Crystal & Symmetry & Case & Method & Remark & Result \\
\hline
GaP & #216 & P-site O & ML-r2SCAN with HSE06 band edges & further charges may be stable & transition level ε(0/−) measured from the VBM 1.58 eV \\
junction between β-Al1.25In0.25Ga0.5O3 and β-Al0.75In0.5Ga0.75O3 on a (001) β-Al0.5Ga1.5O3 substrate & - & - & an ML model of a dielectric-dependent hybrid with spin–orbit coupling & this method failed a lab check & conduction band step from β-Al1.25In0.25Ga0.5O3 to β-Al0.75In0.5Ga0.75O3 -0.66 eV \\
Au3Cu on AlAs(110) & - & - & ML-DFT-r2SCAN & - & γ_int 0.64 J m⁻² \\
CaN & C2/m & - & ML-DFT-r2SCAN & - & bulk modulus B 61 GPa \\
YTiAlO5 & #165 & O self-interstitial, in the growth that favours it most & ML-r2SCAN with HSE06 band edges & further charges may be stable & defect formation energy at mid-gap 2.42 eV \\
zincblende MgS & - & S-site F & ML-DFT-HSE06 & further charges may be stable & transition level ε(+/0) measured from the VBM 3.64 eV \\
junction between In0.1875Ga0.8125As0.5625P0.4375 and GaAs on a (110) GaAs substrate & - & - & ML-HSE06 with spin–orbit coupling & this method failed a lab check & valence band step from GaAs to In0.1875Ga0.8125As0.5625P0.4375 -0.17 eV \\
MoPt4 & #74 & (110)-oriented surface & ML-DFT-r2SCAN & - & adsorption energy E_ads of O at the r2SCAN level -0.16 eV \\